A fitted model's guesses (not calculations):

## Sm deposited on GaN(000-1)
ML-DFT (r2SCAN) results
interface energy: -1.98 J m⁻²

## LaRu2 deposited on 3C-SiC(100)
ML-DFT (r2SCAN) results
interface energy: 0.91 J m⁻²